Task: estimate the ML-r2SCAN+rVV10 result for Sr5Ti4Ge(BO3)10 (C2/c).
Answer: G 57 GPa

Q: What does ML-r2SCAN give for Sr₆Pt(BH₂)₂H₃ (No. 18)?
A: The G is 20.8 GPa.

Q: What does ML-r2SCAN give for Ti₄Si₄SnW (No. 38)?
A: The G is 94 GPa.

Task: estimate the ML-r2SCAN result for VMoAl₄ (No. 216).
Answer: G 100 GPa

Task: estimate the ML-r2SCAN+rVV10 result for Cu₂H₂₄C₃₁N₆ClO₃ (No. 40).
Answer: G 7.3 GPa

Task: estimate the ML-r2SCAN+rVV10 result for Cs₄MgI₆ (No. 128).
Answer: G 6.1 GPa

Q: What does ML-r2SCAN give for TbFePt (No. 139)?
A: The G is 39.9 GPa.

Task: estimate the ML-r2SCAN result for Sc₃Hf₃Re₄Ir₂ (No. 164).
Answer: G 95 GPa